Estimates, from a fitted model

# ML-estimated thermal conductivity k [W/(m K)]; ML-estimated formation enthalpy [eV/atom]; ML-estimated highest optical phonon frequency [cm⁻¹]
Ta6TiCuO18 = 2.49 -2.9 962
CaCs2O2 = 1.12 -2.0 397
ZnInBi = 15.1 -0.03 141
AgAl5Te8 = 1.64 -0.56 363
TlNa9Te5 = 1.00 -1.0 176
Ho3SbO7 = 1.70 -3.3 803
BaGe0.06C0.94O3 [Pnma, no. 62] = 1.90 -2.5 1525
InGeTe2.7S0.3 [R-3, no. 148] = 0.65 -0.28 334
KGeBi = 1.98 -0.30 216
Fe2Ge0.94Si0.06 = 8.6 -0.10 333
La13O20 = 3.66 -3.7 420
RbHgAs = 1.43 -0.39 176
Cu12Sb4Se13 = 0.65 -0.25 224
KLi3Se2 [C2/m, no. 12] = 3.28 -1.4 367
K3InS3 = 1.24 -1.3 319
Tb2Yb2Er2Si6O21 = 3.89 -3.5 1059